# Learned estimates of DFT results for materials that may not exist (not simulated directly)

tetragonal GeO2(100)/zinc-blende BN(100) junction
functional: ML-r2SCAN+rVV10 with HSE06 band edges
valence offset (film less substrate): -1.83 eV